Estimates for ideal, clean interfaces

When Ca(111) [Fm-3m] on top of ScGe(010) [Cmcm] is calculated with estimated r2SCAN+rVV10, the work of interfacial separation is 1.2 J/m2.

When Ba3P2O8(0001) [R-3m] on top of MoS2(0001) [R3m] is calculated with estimated r2SCAN+rVV10, the work of interfacial separation is 0.3 J/m2.

When ZrGeO4(001) [I41/a] on top of CsCuO(100) [Cmcm] is calculated with estimated r2SCAN+rVV10, the work of interfacial separation is 0.74 J/m2.

We ran estimated r2SCAN+rVV10 on IrO2(100) [P42/mnm] on top of Ti2AlN(0001) [P63/mmc] and found that its work of interfacial separation is 6.57 J/m2.

When MoO2(101) [P42/mnm] on top of BaAg2(011) [Imma] is calculated with estimated r2SCAN+rVV10, the work of interfacial separation is 1.55 J/m2.

We ran estimated r2SCAN+rVV10 on SrCuAs(10-10) [P63/mmc] on top of BaPbO3(100) [Imma] and found that its work of interfacial separation is 1.56 J/m2.

When Ca3BiN(100) [Pm-3m] on top of K2PtS2(001) [Immm] is calculated with estimated r2SCAN+rVV10, the work of interfacial separation is 0.67 J/m2.

We ran estimated r2SCAN+rVV10 on CaF2(110) [Fm-3m] on top of Cs2TeCl6(110) [Fm-3m] and found that its work of interfacial separation is 0.2 J/m2.